Surrogate-model predictions

At the ML-predicted r2SCAN+rVV10 level, YNi₂ (100)/HfIr₃ (100) shows a work of separation (WoS) of 4.5 J m⁻².
At the ML-predicted r2SCAN+rVV10 level, TaB₂ (101̄1)/Sr (0001) shows a work of separation (WoS) of 1.9 J m⁻².
At the ML-predicted r2SCAN+rVV10 level, K (110)/Nb₄AlC₃ (0001) shows a work of separation (WoS) of 0.9 J m⁻².
According to ML-predicted r2SCAN+rVV10, RuAl (100)/CdTe (100) (remark: this method failed a lab check: work of separation) has a work of separation (WoS) of 2.7 J m⁻².
At the ML-predicted r2SCAN+rVV10 level, V (111)/YbHg (110) shows a work of separation (WoS) of 2.7 J m⁻².
At the ML-predicted r2SCAN+rVV10 level, t-HfO₂ (001)/BaH₂ (100) shows a work of separation (WoS) of 1.3 J m⁻².
At the ML-predicted r2SCAN+rVV10 level, CaTi₂O₄ (010)/Cu (100) shows a work of separation (WoS) of 2 J m⁻².
At the ML-predicted r2SCAN+rVV10 level, Ti₅Si₃ (101̄1)/CaMg₂Bi₂ (101̄1) (remark: this method failed a lab check: work of separation) shows a work of separation (WoS) of 1.6 J m⁻².
At the ML-predicted r2SCAN+rVV10 level, Co (0001) in contact with Si-ended Ti₃SiC₂ (0001) (remark: this method has passed no lab check, and failed one on pairs that react) shows an interfacial cleavage energy of 4.4 J m⁻².
According to ML-predicted r2SCAN+rVV10, Ar (110)/GaSb (110) has a work of separation (WoS) of 0.1 J m⁻².
According to ML-predicted r2SCAN+rVV10, Pm (0001)/BeO (0001)A (remark: this method failed a lab check: work of separation) has a work of separation (WoS) of 1.6 J m⁻².
At the ML-predicted r2SCAN+rVV10 level, SmRh (100)/Bi₂Al₄O₉ (001) (remark: this method failed a lab check: work of separation) shows a work of separation (WoS) of 2.7 J m⁻².
At the ML-predicted r2SCAN+rVV10 level, Pm-3m RuAl(110) on Fm-3m NaF(100) (remark: this method failed a lab check: work of separation) shows a work of separation (WoS) of 0.4 J m⁻².
At the ML-predicted r2SCAN+rVV10 level, Ba₃SnO (110)/ScS (100) shows a work of separation (WoS) of 0.4 J m⁻².
At the ML-predicted r2SCAN+rVV10 level, Sb₂Te₂Se (0001)/ε-GaSe (0001) shows a work of separation (WoS) of 0.2 J m⁻².
At the ML-predicted r2SCAN+rVV10 level, LuRh₂ (111)/MgSe₂ (100) (remark: this method failed a lab check: work of separation) shows a work of separation (WoS) of 3 J m⁻².